a-ZrO2–Ta2O5–HfO2 (44.6 mol% ZrO2, 20.5 mol% Ta2O5, 34.9 mol% HfO2) by ML-r²SCAN+rVV10 (remark: a learned potential made the glass) → formation energy relative to the pure elements -3.4 eV atom⁻¹